interface of Zn0.3125Cd0.6875Se with In0.25Ga0.75Sb, strained to InP (001) | ML-HSE06+SOC (remark: this method failed a lab check) | VBO (Zn0.3125Cd0.6875Se relative to In0.25Ga0.75Sb) -1.71 eV
GaAs0.1875Sb0.8125/GaSb on GaAs(001) | ML-HSE06+SOC (remark: this method failed a lab check) | VBO (GaAs0.1875Sb0.8125 relative to GaSb) -0.16 eV
interface of Al0.6875Ga0.3125Sb with AlP0.125Sb0.875, strained to GaSb (001) | ML-HSE06+SOC (remark: this method failed a lab check) | VBO (Al0.6875Ga0.3125Sb relative to AlP0.125Sb0.875) 0.22 eV
interface of AlAs0.9375Sb0.0625 with Al0.3125Ga0.6875As0.8125Sb0.1875, strained to GaAs (001) | ML-HSE06+SOC (remark: this method failed a lab check) | VBO (AlAs0.9375Sb0.0625 relative to Al0.3125Ga0.6875As0.8125Sb0.1875) -0.56 eV
interface of Si0.375Ge0.625 with Si0.125Ge0.84375Sn0.03125, strained to Si (001) | ML-HSE06+SOC (remark: this method failed a lab check) | VBO (Si0.375Ge0.625 relative to Si0.125Ge0.84375Sn0.03125) -0.34 eV
interface of Si0.96875Ge0.03125 with Si, strained to Si0.25Ge0.75 (001) | ML-HSE06+SOC (remark: this method failed a lab check) | VBO (Si0.96875Ge0.03125 relative to Si) 0.01 eV
interface of MgS0.3125Te0.6875 with AlAs0.5Sb0.5, strained to GaSb (001) | ML-HSE06+SOC (remark: this method failed a lab check) | VBO (MgS0.3125Te0.6875 relative to AlAs0.5Sb0.5) -1.04 eV
Si0.65625Ge0.34375/Si0.25Ge0.75 on Si0.75Ge0.25(001) | ML-HSE06+SOC (remark: this method failed a lab check) | VBO (Si0.65625Ge0.34375 relative to Si0.25Ge0.75) -0.43 eV
interface of Al0.5625Ga0.4375As with In0.6875Ga0.3125As, strained to GaAs (001) | ML-HSE06+SOC (remark: this method failed a lab check) | VBO (Al0.5625Ga0.4375As relative to In0.6875Ga0.3125As) -0.55 eV
interface of In0.0625Ga0.9375As0.625Sb0.375 with In0.3125Ga0.6875Sb, strained to GaSb (110) | ML-HSE06+SOC (remark: this method failed a lab check) | VBO (In0.0625Ga0.9375As0.625Sb0.375 relative to In0.3125Ga0.6875Sb) -0.29 eV
interface of GaAs with In0.5Al0.5As, strained to GaAs (001) | ML-HSE06+SOC (remark: this method failed a lab check) | VBO (GaAs relative to In0.5Al0.5As) 0.11 eV
interface of InAs with Al0.25Ga0.75Sb, strained to In0.25Al0.75Sb (001) | ML-HSE06+SOC (remark: this method failed a lab check) | VBO (InAs relative to Al0.25Ga0.75Sb) -0.39 eV
interface of Hg0.3125Mg0.6875Se0.9375Te0.0625 with AlAs, strained to GaSb (001) | ML-HSE06+SOC (remark: this method failed a lab check) | VBO (Hg0.3125Mg0.6875Se0.9375Te0.0625 relative to AlAs) -0.79 eV
interface of In0.3125Ga0.6875P with Al0.5Ga0.5P, strained to GaAs (110) | ML-HSE06+SOC (remark: this method failed a lab check) | VBO (In0.3125Ga0.6875P relative to Al0.5Ga0.5P) 0.19 eV
interface of Ge with Si0.96875Sn0.03125, strained to Si (001) | ML-HSE06+SOC (remark: this method failed a lab check) | VBO (Ge relative to Si0.96875Sn0.03125) 0.93 eV
In0.875Al0.125P/Hg0.4375Zn0.5625S0.4375Se0.4375Te0.125 on InP(110) | ML-HSE06+SOC (remark: this method failed a lab check) | VBO (In0.875Al0.125P relative to Hg0.4375Zn0.5625S0.4375Se0.4375Te0.125) 0.04 eV